Surrogate-model predictions

ML-estimated r2SCAN+rVV10 gives Hf(0001) on Sr-terminated SrZrO₃(101) (orthorhombic perovskite structure) (remark: this method failed a lab check: a work of adhesion's change between two substrates) a work of separation (WoS) of 1.4 J/m^2.